{"formula": "NaLi3Mg4Sb4", "sg": "P-43m", "case": "Ni on Na's site", "xc": "ML-r2SCAN+rVV10 with HSE06 band edges", "remark": "further charges may be stable", "(+/0) level relative to the valence band maximum [eV]": 0.26}